ML-DFT-PBEsol predicts that GdO₁₂Y₇ (space group #24) has an estimated energy band gap of 3.77 eV.

ML-DFT (r2SCAN) gives Au₃CsMoPt (space group #12) an estimated energy band gap of 0.00 eV.

ML-DFT (r2SCAN) gives NiRaS₄Sm (space group #107) (remark: 4f levels left out) an estimated energy band gap of 0.00 eV.

ML-DFT (r2SCAN) predicts that RaLa2PtO5 (space group P4/mbm) has an estimated energy band gap of 2.68 eV.

ML-r2SCAN+rVV10 predicts that Hf₄La₅O (space group #167) has an estimated energy band gap of 0.00 eV.

ML-DFT (r2SCAN) predicts that Y2SbO5 (space group P21/c) has an estimated energy band gap of 2.47 eV.

ML-DFT (r2SCAN) predicts that Ge₂Pt₅Sr (space group #62) has an estimated energy band gap of 0.00 eV.

ML-DFT (r2SCAN) gives Au₆Sn₁₂SrTh₄ (space group #15) an estimated energy band gap of 0.00 eV.